Estimates from a network trained on simulations:

1. (0001)-oriented Zr2V3Co surface (space group R-3m, #166): an ML model of the study of adsorption in HSE06 (starting from r²SCAN's structures) energy of adsorption of OH from the Heyd–Scuseria–Ernzerhof (HSE06) functional -2.20 eV
2. Cs9Bi2Pb8Au5 (space group Ima2, #46): ML-r²SCAN ion-clamped dielectric constant 8.8
3. Y2TiNbO3N3 (space group P-1, #2): ML-r²SCAN compression modulus 190 GPa
4. LaFe(PO4)2 (space group P-3, #147): ML-r²SCAN+U (remark: without LO-TO splitting) highest Γ-point phonon frequency 1152 cm-1
5. Cs2Sn(ClO3)6 (space group P-1, #2): ML-r²SCAN hole mass 23.8 m_0
6. glassy Ge18Sb9Te33Se26S14 (at.%): ML-r²SCAN+D3 (remark: a learned potential made the glass) estimated band gap excluding tail states 1.32 eV
7. Zn0.1875Mg0.8125Se0.6875Te0.3125/In0.375Ga0.625As0.125P0.875 heterostructure, (001) orientation, at the in-plane lattice constant of Hg0.6875Zn0.3125Se: ML-HSE06+SOC (remark: this method failed a lab check) valence-band offset (first layer minus the second layer) -0.85 eV
8. CuAu (101)/Sc2O3 (110): ML-r²SCAN+rVV10 with HSE06 band edges n-type Schottky barrier 2.69 eV